Estimates, from a fitted model

For each compound: ML-estimated band-gap energy [electron volts]; ML-estimated Debye temperature [K]; ML-estimated bulk modulus B [GPa]; ML-estimated melting point T_m [K]; ML-estimated Young's modulus [GPa]
BK2LiP2, 2.41 265 20.8 900 28
SF5.9H0.1, 9.48 151 5.3 120 7.5
Cs3GdS3, 3.40 152 20.8 1200 25
CuInS1.57Se0.43, 1.37 257 65 1300 67
Ag2Ga0.8In1.2SeS3, 2.02 211 54 1200 47
ZrMo0.4W1.6O8 (No. 198), 3.75 330 79 1700 80
SmTm0.5Sc0.5O3, 5.16 441 161 2400 200
Cs2.9Rb0.1PrCl6, 6.32 140 15.6 1100 18
Cd2N3Ta (No. 186), 1.90 291 134 1600 120
La0.9Ce0.1P3O9, 7.69 410 66 1200 77
K2Se6SnZr2, 1.29 195 30.7 1300 44
Y2O0.15Te2.85, 1.01 208 46.4 1700 59
Fe2O8Ru3, 0.81 504 235 1600 210
ClSbSe, 1.96 165 25.5 660 29
Na2In2Ge0.95Si0.05Se6, 2.48 169 21.8 910 26
La2.3Ba0.7Te4, 1.19 190 46.2 1800 60